Rh(001) in contact with Ta-terminated TaN(0001) (ε-TaN type)
functional: ML-r2SCAN+rVV10
remark: this method failed a lab check
ideal work of separation (W_sep): 6.6 J/m^2

CuY4Te3 (Cmmm)
functional: ML-HSE
ΔHf: -1.2 eV atom⁻¹

MgCdHgTe2Se (P-1)
functional: ML-r²SCAN
r2SCAN high-frequency relative permittivity: 7.2

rhombohedral SnSb2Te4(0001)/cubic GaAs(111)A, lattice match 2
functional: ML-r2SCAN+rVV10 with HSE06 band edges
valence band offset Ev(SnSb2Te4) − Ev(GaAs): -0.3 eV